Predictions of a model fitted to DFT for materials that may not exist.

## Cu4H9Ru8F3 (space group No. 123)
ML-r2SCAN results
11 component of the elastic stiffness tensor in Voigt notation: 303 GPa